ScTa4C4 (310) (space group I4/m, tetragonal) by ML-DFT (r2SCAN) => work function 3.63 eV
Mg2Al18NiO30 (space group P6322) by ML-DFT (r2SCAN) => electronic permittivity 3.14
amorphous Si61Pd28Ta11 oxide by ML-r²SCAN+rVV10 (remark: a learned potential made the glass) => density 3.75 g/cm³
P-3m1 TiS2(0001) on P-3m1 PtS2(0001) by ML-r²SCAN+rVV10 with HSE06 band edges => valence offset (film less substrate) 0.04 eV
amorphous 55.3TiO2·23Ta2O5·8.6Al2O3·13.2SiO2 by ML-DFT (r2SCAN) (remark: a learned potential made the glass) => static dielectric constant 17.4
Ba2SnO3 (space group P21/c), (011) surface by ML-DFT (r2SCAN) => surface energy 0.49 J/m²
Sr2GaPtZn (space group Imm2, orthorhombic) by ML-DFT (r2SCAN) => energy of formation -0.64 eV per atom
MgTe2(110) [Pa-3] on HfO2(101) [P42/nmc] by ML-r²SCAN+rVV10 (remark: this method failed a lab check) => work of separation 0.78 J/m²
crystalline CdBe on amorphous Al2O3 by ML-DFT (r2SCAN) (remark: a learned potential made the glass; this method failed a lab check) => effective work function 3.85 eV
β-Al1.25In0.25Ga0.5O3/β-Al1.25In0.5Ga0.25O3 heterostructure, strained to β-Al1.5In0.5O3 (001) by an ML model of a dielectric-dependent hybrid + spin-orbit coupling (remark: this method failed a lab check) => hole barrier from the first layer into the second -0.12 eV
In0.1875Ga0.8125As0.5625P0.4375/Al0.8125Ga0.1875As0.125P0.875 heterostructure, strained to GaAs (001) by ML-HSE06 + spin-orbit coupling (remark: this method failed a lab check) => hole barrier from the first layer into the second 0.57 eV
BaEr2CoO5 (space group Pnma), (001) surface, from the bulk band edges by ML-hybrid DFT (HSE06) (remark: 4f levels left out) => ionization potential 4.86 eV